Predictions of a model fitted to DFT for possibly hypothetical materials (not calculations)

## Be3InN3 (space group R-3)
ML-r²SCAN results
estimated E_gap: 2.8 eV